Estimates from a network trained on simulations for real and hypothetical materials (not calculations):

Task: estimate the ML-DFT (r2SCAN) result for Ca2Au3GaIn4 [#221].
Answer: Im ε_inter at ħω = 2 eV 16.1

Task: estimate the ML-DFT (r2SCAN) result for In4AlC3 [#225].
Answer: Im ε_inter at ħω = 2 eV 13.6